These notes report only estimates from a machine-learned model of what the named methods would give, not calculations or measurements. Some random noise has been added.

At the ML-predicted hybrid DFT (HSE06) level, the E_b for neutral pair from neutral constituents (positive means attraction) for the Cr-Mg pair (Crᵢ–Mg_Si) in diamond cubic Si (Fd-3m) is 2.7 eV.
The ML-predicted hybrid DFT (HSE06) functional places the association energy (> 0 is attractive) for neutral pair from neutral constituents for the Pt–Co complex (Pt<sub>i</sub>–Co<sub>Ge</sub>) in diamond-cubic germanium (Fd-3m) at 1.3 eV.
Question: For a defect pair of O at an interstitial site and O at an interstitial site in zinc-blende Si$_{0.5}$Ge$_{0.5}$ (ordered alloy), what is the binding energy E$_b$ (> 0 is attractive) for neutral defects in ML-predicted hybrid DFT (HSE06)? Answer: 0.5 eV.
We report the ML-predicted hybrid DFT (HSE06) binding energy Eb (isolated defects minus complex) for neutral defects for Ga on Ge's site next to Zr on Ge's site in zinc-blende SiGe (F-43m, an ordered alloy) as 0.26 eV.
